A fitted model's guesses for known or invented materials (not calculations).

Rb2GeTeSe7 (I4_1/acd) by ML-r2SCAN+rVV10 shifted to the HSE06 gap → predicted onset–gap separation (E_onset − E_gap) 0.14 eV
Rh6Zn5Ge (Cmmm) by ML-r2SCAN → solar absorptance of an opaque sample 40 %